Estimated by a model fitted to DFT

We ran estimated HSE06 hybrid DFT on O on C's site next to Te on Si's site in 4H-SiC [P63mc] and found that its binding energy (positive if they attract) (O_C(0) + Te_Si(+1) → O_C–Te_Si(+1)) is 2.32 eV.